Surrogate-model predictions

## cubic carbon [Fd-3m], Ti_C–O_C
ML-predicted hybrid DFT (HSE06) results
binding energy (positive if they attract) (between neutral defects): 3.63 eV

## diamond-cubic germanium [Fd-3m], Na_i–Te_Ge
surrogate hybrid DFT (HSE06) results
binding energy (positive if they attract) (Fermi level at the conduction band's bottom): 0.13 eV

## zincite (zinc oxide), Zr_Zn–N_O
ML-predicted hybrid DFT (HSE06) results
binding energy (positive if they attract) (N_O(-1) + Zr_Zn(+2) → N_O–Zr_Zn(+1)): 1.47 eV

## HfO2 [Pca21], Lu on Hf's site next to a vacancy of O
ML-predicted hybrid DFT (HSE06) results
binding energy (positive if they attract) (Lu_Hf(-1) + v_O(+2) → Lu_Hf–v_O(+1)): 0.72 eV

## zinc-blende GaAs [F-43m], Cu on Ga's site next to La on Ga's site
ML-predicted hybrid DFT (HSE06) results
remark: shallow levels aren't counted
transition level above valence band (0/-1): 0.25 eV

## cuprite cuprous oxide [Pn-3m], Ru_i migration, charge state +2
estimated DFT (r2SCAN) results
migration barrier: 1.12 eV

## wurtzite gallium nitride [P63mc], vanadium in an interstitial position neighboring C substituting for N
estimated hybrid DFT (HSE06) results
remark: shallow levels aren't counted
transition level above valence band (+1/0): 2.66 eV

## β-Ga2O3 [C2/m], interstitial Li next to interstitial Ni
ML-predicted hybrid DFT (HSE06) results
binding energy (positive if they attract) (between neutral defects): 0.19 eV

## tetragonal hafnium silicate [I41/amd], S_O–Lu_Si
surrogate hybrid DFT (HSE06) results
binding energy (positive if they attract) (Lu_Si(-1) + S_O(+4) → Lu_Si–S_O(+3)): 3.69 eV

## sinoite (disilicon dinitride oxide), Cl_O–B_Si
ML-estimated hybrid DFT (HSE06) results
binding energy (positive if they attract) (between neutral defects): 6.15 eV

## HfZrO4 [Pc], In on Zr's site next to W on Hf's site, an ordered alloy
ML-predicted hybrid DFT (HSE06) results
remark: shallow levels aren't counted
transition level above valence band (-1/-2): 4.86 eV

## α-Al2O3 [R-3c], Mo on Al's site next to interstitial Cu
ML-predicted hybrid DFT (HSE06) results
remark: shallow levels aren't counted
transition level above valence band (+3/+2): 2.2 eV

## wurtzite AlN [P63mc], Sc on Al's site next to interstitial C
estimated hybrid DFT (HSE06) results
binding energy (positive if they attract) (between neutral defects): 0.54 eV

## hexagonal lanthanum oxide [P-3m1], Na_i–Se_O
ML-predicted hybrid DFT (HSE06) results
remark: shallow levels aren't counted
transition level above valence band (+3/+1): 1.6 eV

## MgO [Fm-3m], P migration by the vacancy mechanism, rock-salt, on O's site, paired with a vacancy of O, charge -1
ML-predicted hybrid DFT (HSE06) results
migration barrier: 4.82 eV

## zinc-blende ZnS, Na_i–Cd_Zn
surrogate hybrid DFT (HSE06) results
binding energy (positive if they attract) (Fermi level at the valence band's top): 0.01 eV

## quartz-type germanium dioxide, P_O–Li_Ge
ML-predicted hybrid DFT (HSE06) results
binding energy (positive if they attract) (Li_Ge(+1) + P_O(+2) → Li_Ge–P_O(+3)): 8.58 eV

## diamond cubic silicon, Ti_Si–Bi_Si
ML-hybrid DFT (HSE06) results
binding energy (positive if they attract) (Fermi level at the valence band's top): 0.21 eV

## SiC [P63mc], Bi migration by the interstitial mechanism, 4H, charge +2
surrogate DFT (r2SCAN) results
migration barrier: 2.79 eV

## bixbyite In2O3 [Ia-3], Ge on In's site next to Ge on In's site
estimated hybrid DFT (HSE06) results
binding energy (positive if they attract) (Fermi level at the conduction band's bottom): -0.3 eV

## zinc-blende ZnSe [F-43m], Ti_i migration, charge state 0
ML-predicted DFT (r2SCAN) results
migration barrier: 1.12 eV

## GaP [F-43m], Pd migration by the interstitial mechanism, zinc-blende, charge +1
ML-predicted DFT (r2SCAN) results
migration barrier: 0.37 eV

## TaN [P-6m2], Se migration by the vacancy mechanism, WC-type, on Ta's site, paired with a vacancy of Ta
estimated DFT (r2SCAN) results
migration barrier: 3.46 eV

## ZrO2 [P21/c], Mo migration by the interstitial mechanism, monoclinic, charge +6
ML-predicted hybrid DFT (HSE06) results
migration barrier: 2.19 eV